ML estimates

crystal, symmetry, case, method, remark, result
SrO, Fm-3m, "Sr migration by the vacancy mechanism, charge: 2, path: the easiest", ML-HSE06 on a learned potential's paths, -, barrier height for migration 1.72 eV
BaZn2Hf2O7, I4/mmm, -, ML-r2SCANh, without LO-TO splitting, top zone-centre optical mode 727 cm⁻¹
chalcopyrite CuBS₂(110)/trigonal SrSb₂O₆(11-20) heterojunction, -, -, ML-r2SCAN+rVV10 with HSE06 band edges, -, valence band lineup (CuBS₂ measured from SrSb₂O₆) 2.99 eV
YSn₃/Ge(001) metal-semiconductor junction, -, -, ML-r2SCAN, -, specific interfacial energy 0.24 J m⁻²
AuGa/InAs(110) metal-semiconductor junction, -, -, ML-r2SCAN, -, specific interfacial energy 0.54 J m⁻²
Y₅Cu₉Te₂₀Au₆, I-42m, -, ML-r2SCAN+rVV10, -, formation energy per atom -0.49 eV atom⁻¹
Y₅Pd₄Al, Cmme, -, ML-r2SCAN, -, intraband plasma frequency 3.95 eV
CaNiP2O7, P21/c, -, "ML-HSE06, on the structure from r2SCAN+U", -, high-frequency dielectric constant ε_∞ 2.78